Rough figures, taken from calculations and perturbed at random.

Approximate r2SCAN+rVV10 with HSE06 band edges puts the valence offset (film less substrate) for the cubic AgSbF₆(110)/tetragonal AlGaAs₂(112) [zincblende (110)] heterojunction at about -3.09 eV.
The approximate r2SCAN+rVV10 with HSE06 band edges value of the hole barrier from the lower sheet into the upper for PtTe2 on Mo0.25W0.75Te2 (remark: this method failed a lab check: barrier for holes) is -0.7 eV.
The short answer is that the approximate hybrid DFT (HSE06) transition level above valence band (+2/0) for a substitutional P atom neighboring a substitutional P atom in cubic diamond (C) (remark: P_C–P_C(0) has rearranged away from the named sites; the host may rearrange around P_C–P_C(0)) is 2.83 eV.
Estimated unrelaxed work of separation for Re(0001)/single-layer TiS₃ (remark: the sheet didn't stay whole) (approximate r2SCAN+rVV10): about 3.87 J/m².
For a system consisting of AlGaAs₂(001) with a Ti₂N overlayer (remark: this method failed its lab check), the approximate r2SCAN with HSE06 band edges hole barrier is about 0.23 eV.
The value we adopt for the approximate hybrid DFT (HSE06) metastable transition level below conduction band (-1/-2) of Na on Cd's site next to Na on Cd's site in zinc-blende CdTe (F-43m) is about 1.0 eV.
Going by approximate hybrid DFT (HSE06), the binding energy (positive if they attract) (Fermi level at the conduction band's bottom) for N at the O position neighboring N at the O position in theta-Al₂O₃ should be about -0.8 eV.
When Ba at the Hf position neighboring C at the O position in monoclinic HfO₂ (P2₁/c) (remark: the host may rearrange around Ba_Hf–C_O(+4); Ba_Hf–C_O(+4) may not be converged) is treated with approximate hybrid DFT (HSE06), the metastable transition level below conduction band (+5/+4) is about 5.42 eV.
Going by approximate hybrid DFT (HSE06), the binding energy (positive if they attract) (between neutral defects) for Be at the Ga position neighboring Mg at the Ga position in GaAs should be about -0.6 eV.
Checked the approximate PBE0 transition level above valence band (-1/-2) for Y at the Hf position neighboring a vacant O site in HfSiO₄ (I4₁/amd) and got 7.61 eV.
According to approximate DFT (r2SCAN), the transition level above valence band (-3/-4) for C at the Al position neighboring F at the O position in α-Al₂O₃ (remark: C_Al–F_O(-3) has rearranged away from the named sites; C_Al–F_O(-4) can rearrange into a lower defect; C_Al–F_O(-4) has rearranged away from the named sites; C_Al–F_O(-4) may not be converged; C_Al–F_O can rearrange into a lower defect) equals about 5.58 eV.
